A fitted model's guesses for possibly hypothetical materials (not calculations):

## bcc Cs(110) contact on orthorhombic KO(010)
ML-r2SCAN+rVV10 with HSE06 band edges results
remark: this method failed a lab check
Ec − EF at the interface: 1.4 eV